GeSiTeSe glass (atomic ratio Ge:Si:Te:Se = 38:10:24:28) | ML-HSE06 (remark: a learned potential made the glass) | predicted gap without tail states 1.63 eV
Bi–Ta–Hf–O glass (15.8 at.% Bi, 14.1 at.% Ta, 3.7 at.% Hf and 66.4 at.% O) | ML-r²SCAN+rVV10 (remark: a learned potential made the glass) | density 8.48 g/cm³
Ga2Se2S (P4bm) | ML-r²SCAN+rVV10 | mean electron mass 0.37 m_e
monoclinic Sr₂BiAg₅Se₆ (C2/m) | ML-HSE06 | predicted band gap 1.36 eV
Ru3Al2Si3 (#2), Dy replacing Ru | ML-r²SCAN with HSE06 band edges (remark: further charges may be stable; 4f levels left out) | transition level above valence band (+1/0) 0.19 eV
triclinic (H₃O)₄SnPbF₁₂ (P1̄) | ML-r²SCAN+rVV10 | shear modulus 11.1 GPa
ScMn5Al7 (Imm2) | ML-r2SCAN | shear modulus 75 GPa
triclinic Ca₃Al₄O₉ (P1̄), V_{Al}× defect, Al-rich conditions | ML-r2SCAN | defect formation energy 11.77 eV